Estimates from a network trained on simulations for materials that may not exist

Task: estimate the ML model of the study of a defect (r²SCAN, against HSE06's band edges) result for Ir substituting for P (IrP) in LiBaP3O9·3H2O (P-1, triclinic) (remark: further charges may be stable).
Answer: ΔE_f of the defect at midgap under optimal growth conditions for its formation 2.8 eV